Machine-learned estimates follow: all values approximate what the named method would give, and none is a calculation or measurement. Some random noise has been added.

Property: work of adhesion (energy per area to part the interface into relaxed surfaces, leaving the impurity where the energy is lower); system: the interface between Re(0001) and YVO4(100) (zircon structure) containing C at an areal density of 6.7 nm^-2 (remark: not checked against measurements); ML-predicted r2SCAN value: 0.60 J/m2.
For a complex of one As atom in place of a host Mo atom and B substituting for Te at nearest-neighbour separation in monolayer MoTe2, ML-predicted HSE06 gives the defect-pair binding energy (all species neutral, positive for attraction) as 1.0 eV.
With exchange and correlation described by ML-predicted HSE06, the defect binding energy (pair and separate parts all uncharged, positive means bound) for As at a site normally held by Be and Sb substituting for Be on neighbouring sites in BeO is 2.2 eV.
The ML-predicted r2SCAN number for the dopant segregation energy (best interface site relative to the semiconductor interior, negative if the interface is preferred) of Te substituting for Si at an interface site in the Ru/Si(111) stack (remark: an idealized interface) is -1.5 eV.
